Learned estimates of DFT results for known or invented materials (not calculations).

ML-HSE06 predicts that Li5TaO5 in P1, no. 1 has a predicted band gap of 5.61 eV.